Compound & Symmetry & Functional & Predicted VBM–CBM gap [eV] \\
\hline
tetragonal In3Sr2N2 & #139 & ML-hybrid DFT (HSE06) & 0.00 \\
cubic Mg4TeSe3 & #221 & ML-hybrid DFT (HSE06) & 1.78 \\
C10H24P2O2 & P21 & ML-hybrid DFT (HSE06) & 6.24 \\
monoclinic SnBa2SrTe4 & #8 & ML-hybrid DFT (HSE06) & 1.60 \\